Rough figures, taken from calculations and perturbed at random

We ran approximate HSE06 on Ba on Hf's site next to In on Hf's site in monoclinic HfO2 (remark: the host may rearrange around Ba_Hf–In_Hf(0); the host may rearrange around Ba_Hf–In_Hf(-1)) and found that its E(0/-1) − E_VBM is 1.39 eV.
We ran approximate HSE06 on a C atom occupying a N site next to Sn on the Ga site in wurtzite GaN [P63mc] and found that its transition level above valence band (+1/0) is 0.18 eV.